Q: What does ML-r2SCAN+U and HSE06 give for Ag4CdMn2CaO8 (P2/m, no. 10)?
A: The ε∞ is 6.2.

Task: estimate the ML-r2SCAN meta-GGA result for NiMnTeS (R3m).
Answer: estimated band gap 0.0 eV

Q: What does ML-r2SCAN meta-GGA give for NiIrIn (P4mm, no. 99)?
A: The bulk modulus B is 184 GPa.

Q: What does ML-r2SCAN meta-GGA give for the (001) facet of Tl3Mn4P4 (I4/mmm, no. 139)?
A: The work function Φ is 3.5 eV.

Q: What does ML-r2SCAN+rVV10 give for Y₀.₇₈La₀.₁₃Ti₀.₀₉Ox glass (remark: a learned potential made the glass)?
A: The E is 108 GPa.

Task: estimate the ML-r2SCAN meta-GGA result for the GaAs(001)/Pd2Ge interface.
Answer: interface energy E_int 1.0 J/m²

Q: What does ML-r2SCAN meta-GGA give for ScCu2Ga on 6H-SiC(0001)?
A: The interface energy E_int is 1.2 J/m².

Q: What does ML-r2SCAN meta-GGA give for a stack with a mixed oxide of thallium (75%) and polonium (25%) between amorphous SiO2 and amorphous HfO2 (remark: a learned potential made the glass; this method failed a lab check; the HfO2 is largely crystalline)?
A: The Vt shift is -1.13 V.

Q: What does ML-HSE06 hybrid DFT give for Mg2AlGa3Si2As8 (P1)?
A: The estimated band gap is 1.9 eV.

Task: estimate the ML-r2SCAN meta-GGA result for W4Al2Hf (C2/m, no. 12).
Answer: estimated band gap 0.0 eV

Q: What does ML-HSE06 + spin-orbit coupling give for the interface of Ge1−xSnx (x = 0.03125) with Si1−xGex (x = 0.84375), pseudomorphic on GaAs(001) (remark: this method failed a lab check)?
A: The valence-band offset (Ge0.96875Sn0.03125 minus Si0.15625Ge0.84375) is 0.2 eV.

Task: estimate the ML-r2SCAN meta-GGA result for Ge3In2O6 (P21/m).
Answer: mh 1.6 m_e

Q: What does an ML model of a dielectric-dependent hybrid + spin-orbit coupling give for the interface of LaLuO3 with BaZrxTi1−xO3 (x = 0.5), pseudomorphic on SrHf0.75Ti0.25O3(001) (remark: this method failed a lab check)?
A: The valence-band offset (LaLuO3 minus BaZr0.5Ti0.5O3) is 0.5 eV.

Task: estimate the ML-r2SCAN meta-GGA result for Ga2CaTe4 (Cccm, no. 66) (remark: without LO-TO splitting).
Answer: highest-frequency Γ mode without LO–TO splitting 241 1/cm

Task: estimate the ML-r2SCAN meta-GGA result for Sn7Ir4Sr3 (C2/m, no. 12).
Answer: heat of formation -0.5 eV per atom

Q: What does ML-r2SCAN+rVV10 give for Pnma Co2Si(100) on Pnma IrSi(101) (remark: this method failed a lab check)?
A: The ideal work of separation is 4.6 J/m².